{"formula": "B21H14BrClN2", "sg": "P-1", "xc": "ML-r2SCAN+rVV10", "effective mass of holes [m_0]": 12}
{"formula": "KCaCeBr6", "sg": "P-31c", "xc": "ML-r2SCAN+U+rVV10", "effective mass of holes [m_0]": 37}
{"formula": "Ag4ICl3", "sg": "I-42m, #121", "xc": "ML-r2SCAN+rVV10", "effective mass of holes [m_0]": 1.4}
{"formula": "In2HgK2I6", "sg": "P-1, #2", "xc": "ML-r2SCAN+rVV10", "effective mass of holes [m_0]": 2.1}
{"formula": "SnAg2GeS4", "sg": "Pmn2_1, #31", "xc": "ML-DFT (r2SCAN)", "effective mass of holes [m_0]": 0.9}
{"formula": "SnGa6O10F2", "sg": "Cm, #8", "xc": "ML-DFT (r2SCAN)", "effective mass of holes [m_0]": 5}
{"formula": "C11H20IClN2", "sg": "C2/c, #15", "xc": "ML-r2SCAN+rVV10", "effective mass of holes [m_0]": 11}
{"formula": "potassium lutetium double phosphate", "sg": "P2_1/m, #11", "xc": "ML-DFT (r2SCAN)", "effective mass of holes [m_0]": 11}
{"formula": "Cu4Si3O8", "sg": "R-3m, #166", "xc": "ML-r2SCAN+U", "effective mass of holes [m_0]": 5}
{"formula": "silver antimony sulfide", "sg": "R-3m, #166", "xc": "ML-DFT (r2SCAN)", "effective mass of holes [m_0]": 0.3}
{"formula": "NaBeBrF2", "sg": "P21/m", "xc": "ML-DFT (r2SCAN)", "effective mass of holes [m_0]": 2.5}
{"formula": "Sc2TiO5", "sg": "Cmcm", "xc": "ML-r2SCAN+U", "effective mass of holes [m_0]": 1.8}
{"formula": "C7H11NO3S", "sg": "Cc, #9", "xc": "ML-r2SCAN+rVV10", "effective mass of holes [m_0]": 10}
{"formula": "AlCo5O8", "sg": "R-3m, #166", "xc": "ML-r2SCAN+U", "effective mass of holes [m_0]": 5}
{"formula": "AlScYLaO6", "sg": "P4_2/n, #86", "xc": "ML-DFT (r2SCAN)", "effective mass of holes [m_0]": 2.1}
{"formula": "Mg2SnI6", "sg": "R-3, #148", "case": "carriers: holes", "xc": "ML-HSE06 with spin-orbit coupling where it matters, averaged at 300 K", "HSE06 mean hole effective mass mh* [m_0]": 1.2}
{"formula": "H8C4SN3O4", "sg": "P21/c", "xc": "ML-r2SCAN+rVV10", "effective mass of holes [m_0]": 10}
{"formula": "Ce2SeCl2F2", "sg": "P2, #3", "xc": "ML-r2SCAN+rVV10", "effective mass of holes [m_0]": 27}
{"formula": "NbZrBaRbO6", "sg": "F-43m, #216", "xc": "ML-DFT (r2SCAN)", "effective mass of holes [m_0]": 2.3}
{"formula": "NiSb2F8", "sg": "C2/c, #15", "xc": "ML-r2SCAN+U", "effective mass of holes [m_0]": 8}
{"formula": "BaMgPO4F", "sg": "P2_1/c, #14", "xc": "ML-DFT (r2SCAN)", "effective mass of holes [m_0]": 11}
{"formula": "Li4SrBi2", "sg": "R-3m", "xc": "ML-DFT (r2SCAN)", "effective mass of holes [m_0]": 0.3}
{"formula": "Ta2Sr3Sb3Br3O11", "sg": "P2/c, #13", "xc": "ML-DFT (r2SCAN)", "effective mass of holes [m_0]": 1.4}
{"formula": "InScPbCl6", "sg": "P312, #149", "xc": "ML-r2SCAN+rVV10", "effective mass of holes [m_0]": 1.6}
{"formula": "V7FeAg7SrF48", "sg": "C2/m, #12", "xc": "ML-r2SCAN, averaged at 300 K, over all directions", "avg. mh* [m_0]": 6}
{"formula": "beryllium sulphide", "sg": "P6_3/m, #176", "xc": "ML-r2SCAN+rVV10", "effective mass of holes [m_0]": 1.0}
{"formula": "WV2O8", "sg": "Pmmn, #59", "xc": "ML-DFT (r2SCAN)", "effective mass of holes [m_0]": 2.7}
{"formula": "Nb2AlO6F15", "sg": "Imm2", "xc": "ML-r2SCAN+rVV10", "effective mass of holes [m_0]": 31}
{"formula": "CsVO9S2", "sg": "P2_12_12_1, #19", "xc": "ML-DFT (r2SCAN)", "effective mass of holes [m_0]": 17}
{"formula": "cubic antiperovskite Na3OI", "xc": "ML-DFT (r2SCAN)", "effective mass of holes [m_0]": 5}
{"formula": "CuNa7Cl8", "sg": "Fm-3m, #225", "xc": "ML-r2SCAN+rVV10", "effective mass of holes [m_0]": 11}
{"formula": "IrRuLaBa3O9", "sg": "P6_3mc, #186", "xc": "ML-DFT (r2SCAN)", "effective mass of holes [m_0]": 6}